Machine-learning estimates, not calculations

Q: What does surrogate r2SCAN+rVV10 give for a cubic LaNi₂(100)/orthorhombic Sr₂Si(001) junction (remark: this method failed a lab check: work of separation)?
A: The interface separation energy is 1.78 J m⁻².

Q: What does surrogate r2SCAN+rVV10 give for a tetragonal CuAu(110)/rhombohedral Bi₂Se₃(0001) junction (remark: this method failed a lab check: work of separation)?
A: The interface separation energy is 0.9 J m⁻².

Task: estimate the surrogate r2SCAN+rVV10 result for a cubic TbHg(111)/orthorhombic MoP₂(111) junction.
Answer: interface separation energy 2.73 J m⁻²

Task: estimate the surrogate r2SCAN+rVV10 result for an orthorhombic W₂C(010)/orthorhombic Na₂PtO₂(011) junction (remark: this method failed a lab check: work of separation).
Answer: interface separation energy 1.45 J m⁻²

Q: What does surrogate r2SCAN+rVV10 give for a hexagonal AlTi₄N₃(0001)/tetragonal CuGaS₂(101) junction (remark: this method failed a lab check: work of separation)?
A: The interface separation energy is 3.23 J m⁻².

Task: estimate the surrogate r2SCAN+rVV10 result for a cubic AcH₂(111)/cubic Ag(100) junction.
Answer: interface separation energy 1.6 J m⁻²

Task: estimate the surrogate r2SCAN+rVV10 result for a hexagonal Tc(0001)/cubic Ti₃AlN(110) junction.
Answer: interface separation energy 4.84 J m⁻²

Q: What does surrogate r2SCAN+rVV10 give for Fd-3m NdMg2(110) on Pm-3m BaSnO3(110) (remark: this method failed a lab check: work of separation)?
A: The interface separation energy is 3.33 J m⁻².